## cubic Cd3OZr3 (Fd-3m)
ML-r2SCAN+rVV10 results
unscreened plasma energy (minimum over polarisation directions): 1.84 eV

## cubic Ge6Ni7Sc4 (Im-3m)
ML-r2SCAN results
unscreened plasma energy (minimum over polarisation directions): 2.50 eV

## hexagonal BaTiZn6 (P-6m2)
ML-r2SCAN results
unscreened plasma energy (minimum over polarisation directions): 2.20 eV

## triclinic Hg16Ta21V3 (P1)
ML-r2SCAN results
unscreened plasma energy (minimum over polarisation directions): 1.44 eV

## tetragonal Au4GaSn3Sr2 (P-4m2)
ML-r2SCAN results
unscreened plasma energy (minimum over polarisation directions): 4.83 eV

## orthorhombic MoPtRh2 (Amm2)
ML-r2SCAN results
unscreened plasma energy (minimum over polarisation directions): 3.11 eV

## trigonal LiRh4Ru7 (P3m1)
ML-r2SCAN results
unscreened plasma energy (minimum over polarisation directions): 3.22 eV

## Sr2EuSe3 (P-3m1)
ML-r2SCAN+rVV10 results
unscreened plasma energy (minimum over polarisation directions): 0.36 eV

## VRuIrNi (Pmmm)
ML-r2SCAN results
unscreened plasma energy (minimum over polarisation directions): 4.79 eV

## tetragonal LaMg2Rh9 (P4/mmm)
ML-r2SCAN results
unscreened plasma energy (minimum over polarisation directions): 3.38 eV

## tetragonal Ni6RhSi (P4/mmm)
ML-r2SCAN results
unscreened plasma energy (minimum over polarisation directions): 4.62 eV

## tetragonal Al2NiTi (P4/mmm)
ML-r2SCAN results
unscreened plasma energy (minimum over polarisation directions): 4.13 eV

## tetragonal AlB2Ir5Zr2 (P4/mbm)
ML-r2SCAN results
unscreened plasma energy (minimum over polarisation directions): 1.47 eV

## orthorhombic NNi3Ru (Imma)
ML-r2SCAN results
unscreened plasma energy (minimum over polarisation directions): 2.98 eV

## orthorhombic LaRu2Si2Zn (Imm2)
ML-r2SCAN results
unscreened plasma energy (minimum over polarisation directions): 2.97 eV

## trigonal Nb3SbTi8 (P3m1)
ML-r2SCAN results
unscreened plasma energy (minimum over polarisation directions): 1.64 eV

## trigonal P2Pt2SrY (P-3m1)
ML-r2SCAN results
unscreened plasma energy (minimum over polarisation directions): 0.53 eV

## trigonal BiC3Pd5 (P312)
ML-r2SCAN results
unscreened plasma energy (minimum over polarisation directions): 2.72 eV

## Ca4La4Mg3Bi13 (P-1)
ML-r2SCAN+rVV10 results
unscreened plasma energy (minimum over polarisation directions): 0.79 eV

## orthorhombic B6Ta4Y (Cmmm)
ML-r2SCAN results
unscreened plasma energy (minimum over polarisation directions): 2.77 eV

## Zr4CuS2 (Cmcm)
ML-r2SCAN results
unscreened plasma energy (minimum over polarisation directions): 2.24 eV

## Y6In5Al (Cmmm)
ML-r2SCAN results
unscreened plasma energy (minimum over polarisation directions): 3.36 eV

## BaIrGa (I4/mmm)
ML-r2SCAN+rVV10 results
unscreened plasma energy (minimum over polarisation directions): 0.96 eV

## trigonal Ba2Ca2Mg2Pd3 (P-3m1)
ML-r2SCAN results
unscreened plasma energy (minimum over polarisation directions): 2.49 eV